Machine-learning estimates, not calculations

{"compound": "romarchite (SnO)", "system": "defect pair of Li in an interstitial position and Be in an interstitial position", "method": "ML-HSE06", "remark": "shallow levels aren't counted", "transition level above valence band (+3/+1) [eV]": 0.55}
{"compound": "bixbyite In2O3", "space_group": "Ia-3", "system": "Nb on In's site next to interstitial C", "method": "ML-predicted HSE06", "remark": "shallow levels aren't counted", "transition level above valence band (+4/+2) [eV]": 1.53}
{"compound": "4H-SiC", "system": "defect pair of Li in an interstitial position and a Mg atom occupying a C lattice site", "method": "ML-HSE06", "binding energy (positive if they attract) (Mg_C(+2) + Li_i(+1) → Mg_C–Li_i(+3)) [eV]": 0.04}
{"compound": "baddeleyite-type HfO2", "system": "defect pair of vanadium in an interstitial position and an O vacancy", "method": "surrogate HSE06", "remark": "shallow levels aren't counted", "transition level above valence band (-2/-3) [eV]": 5.67}
{"compound": "zinc-blende CdTe", "space_group": "F-43m", "system": "Ag on Cd's site next to interstitial Cr", "method": "estimated HSE06", "binding energy (positive if they attract) (Ag_Cd(-1) + Cr_i(+1) → Ag_Cd–Cr_i(0)) [eV]": 0.5}
{"compound": "zinc-blende GaAs", "system": "defect pair of a Si atom occupying a Ga lattice site and a Fe atom occupying a Ga lattice site", "method": "ML-estimated HSE06", "binding energy (positive if they attract) (between neutral defects) [eV]": 1.2}
{"compound": "zinc-blende BAs", "space_group": "F-43m, No. 216", "system": "interstitial Ge (Ge(i)) diffusion, q = +1", "method": "ML-estimated r²SCAN", "migration barrier [eV]": 1.71}
{"compound": "diamond cubic Si", "system": "defect pair of a substitutional S dopant and a substitutional Ag dopant", "method": "ML-HSE06", "binding energy (positive if they attract) (Fermi level at the conduction band's bottom) [eV]": 2.25}